Surrogate-model predictions

surrogate r2SCAN+rVV10 run on hexagonal AlB2 (10-11) deposited on hexagonal CdS (0001)B (remark: this method failed a lab check: work of separation) finished: W_sep = 1.19 J m-2
surrogate r2SCAN+rVV10 run on cubic FeNi3 (110) deposited on cubic MnS (100) (remark: this method failed a lab check: work of separation) finished: W_sep = 2 J m-2
surrogate r2SCAN+rVV10 run on hexagonal Hf (0001) deposited on tetragonal Pd4Se (001) finished: W_sep = 4.95 J m-2
surrogate r2SCAN+rVV10 run on tetragonal SrMoO4 (001) deposited on tetragonal CaMoO4 (001) finished: W_sep = 1.36 J m-2
surrogate r2SCAN+rVV10 run on hexagonal BN (0001) deposited on orthorhombic OsP2 (010) finished: W_sep = 0.34 J m-2
surrogate r2SCAN+rVV10 run on fcc Au (111) deposited on rhombohedral YI3 (0001) (remark: this method failed a lab check: work of separation) finished: W_sep = 0.38 J m-2
surrogate r2SCAN+rVV10 run on tetragonal CuMnAs (001) deposited on orthorhombic Ti6Ge5 (010) finished: W_sep = 3.02 J m-2
surrogate r2SCAN+rVV10 run on hexagonal Pt2B (0001) deposited on orthorhombic SiS2 (100) (remark: this method failed a lab check: work of separation) finished: W_sep = 0.75 J m-2